Sr3Zn6Ni2Sn2P6 [P1] by ML-r²SCAN => shear modulus 34.4 GPa